Properties predicted by machine learning for possibly hypothetical materials:

## V₂HfBa₃O₉ in No. 5
ML-r²SCAN+U and HSE06 results
high-frequency relative permittivity: 5.0

## PtMgCa in No. 189
ML-r²SCAN results
bulk modulus B: 70 GPa

## Zr2Si3P6Pd3Au10 in P31m
ML-r²SCAN results
predicted bandgap: 0.0 eV

## Sn₂Al₃F₁₇ in No. 13
ML-r²SCAN results
high-frequency relative permittivity: 2.1